Rough figures, taken from calculations and perturbed at random.

The segregation energy per defect obtained with approximate r²SCAN (VASP, on a learned potential's structure, coarse mesh) for the S-doped Rh Σ11(113) grain boundary (substitution at the loose site) is about -1.10 eV.
Result for a Σ13(510) boundary in tungsten with boron atoms occupying interstices 1 and 3, approximate LDA (VASP, on a learned potential's structure) level, segregation energy per defect: about -3.64 eV.
Estimated segregation energy per defect for a Σ = 13 (510) tungsten grain boundary with Si inserted into interstice 3 (approximate DFT (r2SCAN)): -0.16 eV.
For the O-doped Rh Σ19(331) grain boundary (interstitial site 1), the segregation energy per defect expected from approximate HSE06 (VASP, on a learned potential's structure, coarse mesh) is about -1.43 eV.
With the approximate DFT (r2SCAN) functional, the segregation energy per defect for a Σ27(552) grain boundary in Mo, second form, with its roomy atom taken out works out to -0.41 eV.
With the approximate r²SCAN (Ansatz, on a learned potential's structure, coarse mesh) functional, the segregation energy per defect for a (10-15) grain boundary in Ru with C in hole 1 and C in hole 3 and O for its tight atom works out to -1.3 eV.
Entry for the Ru (101̄5) grain boundary (structure 2) with S at interstitial site 1: approximate LDA (VASP, on a learned potential's structure) segregation energy per defect = about -1.8 eV.
Density functional theory with approximate r²SCAN (Ansatz, on a learned potential's structure, grain ang: 16, mesh ang: 32, relaxed ang: 10) puts the segregation energy per defect for a Σ = 13 (510) molybdenum grain boundary with C inserted into interstice 1 at about -2.23 eV.
When a Σ11(113) CSL boundary in Mo decorated with S in interstice 3 and missing the Mo atom with the most free volume is treated with approximate LDA (Quantum ESPRESSO, on a learned potential's structure), the segregation energy per defect is about -0.26 eV.
The segregation energy per defect obtained with approximate r²SCAN (Ansatz, on a learned potential's structure, mesh ang: 45) for a (101̄2) GB in Ru (configuration 2) with one C atom at interstitial site 3 and another replacing Ru at the expanded site is about -0.2 eV.
The segregation energy per defect that approximate LDA (Quantum ESPRESSO, on a learned potential's structure, mesh ang: 40) assigns to the (110) twist grain boundary (Σ = 3) of Mo with O inserted interstitially in cavity 1 is -1.28 eV.
Here the segregation energy per defect for the second variant of the Σ11(332) rhodium grain boundary with carbon in interstice 1, hydrogen in interstice 2, the host atom at the large-volume site replaced by sulfur and the one at the small-volume site by carbon is given by approximate r²SCAN (Ansatz, on a learned potential's structure, mesh ang: 45) as -0.6 eV.
For the segregation energy per defect of a Σ3(111) grain boundary in Mo with O in hole 1 and S in hole 3 and its roomy atom taken out, approximate r²SCAN (Ansatz, on a learned potential's structure, mesh ang: 32) yields -2.46 eV.
